Compound & Symmetry & Functional & Result \\
\hline
ordered Mg$_{0.375}$Cd$_{0.625}$Sb & P1 & ML-r²SCAN+rVV10 & formation energy per atom -0.17 eV per atom \\
C$_{16}$H$_{16}$N$_2$O$_3$ & P$\bar{1}$ & ML-r²SCAN+rVV10 & m$_e$* 7.1 mₑ \\